Estimated by a model fitted to DFT

According to ML-predicted r²SCAN+rVV10, P-421c Pd4Se(001) on I4/mmm TaNi2(110) has an ideal work of separation (W_sep) of 4.32 J m-2. At the ML-predicted r²SCAN+rVV10 level, Fm-3m Au(100) on P63/mmc Be(10-10) shows an ideal work of separation (W_sep) of 3.02 J m-2. At the ML-predicted r²SCAN+rVV10 level, tetragonal Ta2Ni(110) on top of hexagonal Y5Si3(0001) shows an ideal work of separation (W_sep) of 3.71 J m-2. At the ML-predicted r²SCAN+rVV10 level, Pd(111) deposited on N-terminated TaN(11−21) (ε-TaN structure) (remark: this method has passed no lab check, and failed one on pairs that react) shows a separation work of 3.14 J m-2. At the ML-predicted r²SCAN+rVV10 level, P63/mmc Ru2B3(10-10) on Cmcm LaRh(010) shows an ideal work of separation (W_sep) of 2.96 J m-2. According to ML-predicted r²SCAN+rVV10, orthorhombic LaRh(010) on top of hexagonal Er(0001) has an ideal work of separation (W_sep) of 1.97 J m-2. According to ML-predicted r²SCAN+rVV10, Au(111) on Si-ended V3Si(111) (A15 structure) (remark: this method has passed no lab check, and failed one on pairs that react) has a separation work of 2.89 J m-2. At the ML-predicted r²SCAN+rVV10 level, tetragonal Mo5Si3(100) on top of tetragonal In(001) shows an ideal work of separation (W_sep) of 2.48 J m-2. According to ML-predicted r²SCAN+rVV10, rhombohedral MgAl2Se4(0001) on top of orthorhombic AgCuS(001) has an ideal work of separation (W_sep) of 0.29 J m-2. According to ML-predicted r²SCAN+rVV10, I4/mmm K2HgO2(001) on P63mc ZnO(11-20) has an ideal work of separation (W_sep) of 0.89 J m-2. According to ML-predicted r²SCAN+rVV10, cubic NiSi2(111) on top of cubic BaS(100) (remark: this method failed a lab check: work of separation) has an ideal work of separation (W_sep) of 0.64 J m-2. At the ML-predicted r²SCAN+rVV10 level, cubic CdF2(110) on top of cubic Tl2PtCl6(110) shows an ideal work of separation (W_sep) of 0.33 J m-2.